Machine-learning estimates, not calculations

Si2N2O [Cmc21], Ti migration by the interstitial mechanism, orthorhombic, charge +1 by ML-predicted HSE06 -> activation energy for migration 0.72 eV
ZrO2 [P42/nmc], Nb migration by the vacancy mechanism, tetragonal, on Zr's site, paired with a vacancy of Zr, charge -3 by surrogate r2SCAN -> migration energy 3.42 eV
HfO2 [P21/c], -1 state of N_O + V_O complex, monoclinic by surrogate HSE06 -> migration barrier 3.21 eV
rutile SnO2, Mo atom at an interstitial site with charge +4 by ML-r2SCAN -> diffusion barrier 1.41 eV
Ga2O3 [C2/m], Mo_int [0], β-phase by ML-r2SCAN -> migration barrier 0.96 eV
AlAs [F-43m], Ta migration by the interstitial mechanism, zinc-blende, charge +2 by surrogate r2SCAN -> long-range migration barrier 1.8 eV
GaP [F-43m], Nb_i in charge state +1, zinc-blende by surrogate r2SCAN -> rate-limiting migration barrier 1.48 eV
NiSi [Pnma], Cu migration by the vacancy mechanism, orthorhombic, on Si's site, paired with a vacancy of Si by ML-predicted r2SCAN -> activation energy for migration 1.68 eV
fluorite CaF2, Y(Ca) diffusing via V(Ca) [-1] by ML-r2SCAN -> hopping barrier for long-range diffusion 2.82 eV
Al2O3 [C2/m], Sb migration by the interstitial mechanism, θ-phase, charge +3 by estimated r2SCAN -> hopping barrier for long-range diffusion 1.42 eV
HfSiO4 [I41/amd], Se_int [+4], zircon-type by ML-predicted r2SCAN -> energy barrier for diffusion (excluding formation) 1.87 eV
ZnO, Nb substituting Zn and migrating via a Zn vacancy with charge -2, wurtzite by ML-estimated r2SCAN -> hopping barrier for long-range diffusion 1.3 eV